Output of a DFT surrogate for known or invented materials

With ML-r²SCAN+rVV10 with HSE06 band edges, we obtain for a cubic SnF3(100)/cubic BaSnO3(100) junction a barrier height for holes going from SnF3 to BaSnO3 of 0.56 eV. Calculations on WS2 monolayer supported on Hf(0001) with ML-r²SCAN+rVV10 with HSE06 band edges (remark: this method failed a lab check) yield an n-SBH of 0.83 eV. With ML-r2SCAN meta-GGA, we obtain for RhGe/CdSe(10-10) an interface energy of 1.11 J m-2. Calculations on LaCo2AlO5 in Pmm2, No. 25 with ML-r²SCAN+U yield a shear modulus G of 53 GPa. With ML-r2SCAN meta-GGA, we obtain for La3Ag9Ga2 in Immm a ΔHf of -0.27 eV/atom. With ML-r²SCAN+rVV10, we obtain for amorphous Ge0.43Te0.4S0.17 (remark: a learned potential made the glass) a density ρ of 4.91 g/cm^3. With ML-HSE06+SOC, we obtain for CdS0.3125Se0.6875/ZnSe0.1875Te0.8125, strained to ZnTe (001) (remark: this method failed a lab check) a barrier height for holes going from CdS0.3125Se0.6875 to ZnSe0.1875Te0.8125 of -0.81 eV. With ML-r²SCAN+rVV10, we obtain for Li2ZnGeTe3S in Cm, No. 8 a shear modulus G of 15.7 GPa. Calculations on the a-Hf0.9Si0.1O2/GaN interface with ML-r²SCAN with hybrid band edges (remark: a learned potential made the glass; this method failed a lab check) yield an electron injection barrier of 2.10 eV. Calculations on Ca3Ga4Pb4S25 in Cmce, No. 64 with ML-HSE06 with spin-orbit coupling where it matters, averaged at 300 K, over all directions yield an avg. mh* at the HSE06 level of 1.51 m0. With ML-r²SCAN+rVV10, we obtain for Ba2Cd9Te9Se2 in C2/c, No. 15 a mh* of 0.74 m0. Calculations on Y3FeRhS7 in P63, No. 173 with ML-r2SCAN meta-GGA (remark: without LO-TO splitting) yield a highest Γ-point phonon frequency of 370 1/cm. Calculations on LaNi3 on diamond(111) with ML-r²SCAN with HSE06 band edges (remark: this method failed a lab check) yield an n-SBH of 3.98 eV. Calculations on a (10-14)-oriented surface of bismuth(III) telluride in R-3m, No. 166 with ML-r2SCAN meta-GGA yield an ionization potential of 5.14 eV. Calculations on Y8P3Te3Se in R-3m, No. 166 with ML-r2SCAN meta-GGA yield a shear modulus G of 44.1 GPa. With ML-HSE06 hybrid DFT, we obtain for Sr2GaTiS5 in Cmc21 an electronic part of the relative permittivity (εel) of 5.39.